formula	space group	system	theory	remark	ionization energy [eV]
RbNdO2 (10-14)	R-3m	from the bulk band edges	ML-r²SCAN+rVV10	4f levels left out	3.98